Machine-learning estimates, not calculations

zinc-blende GaAs, S on As's site next to Sb on Ga's site by ML-HSE06 (remark: shallow levels aren't counted) -> location of ε(+2/+1) above the valence band edge 0.74 eV
3C-SiC, Ag_C-Mn_i complex by surrogate HSE06 (remark: shallow levels aren't counted) -> position of the -1/-2 level above the VBM 2.2 eV
Ge-I, nearest-neighbor pair of Pd on the Ge site and C replacing a Ge atom by surrogate HSE06 (remark: shallow levels aren't counted) -> ε(-1/-2) referenced to the valence band edge 0.73 eV
polar orthorhombic HfO2, nearest-neighbour pair of Al occupying one Hf site and Sr at a site normally held by Hf by estimated HSE06 (remark: shallow levels aren't counted) -> ε(0/-1) above the valence band maximum 0.97 eV